# Predictions of a model fitted to DFT for known or invented materials (not first-principles results)

Compound, Space group, Case, Method, Remark, Result
amorphous Zn44In30Se18Zr8 oxide, -, -, ML-r2SCAN+rVV10, a learned potential made the glass, density 5.79 g/cm³
Tl2PbMo2O8, No. 166, -, ML-HSE06 hybrid DFT, -, estimated band gap 4.36 eV
Nb2Ga7Ge12B3, No. 147, -, ML-r2SCAN meta-GGA, -, shear modulus 57 GPa
CdMgSi2As4, No. 82, "point defect V_{Mg}×, Mg-rich", ML-r2SCAN meta-GGA, -, defect formation energy 3.55 eV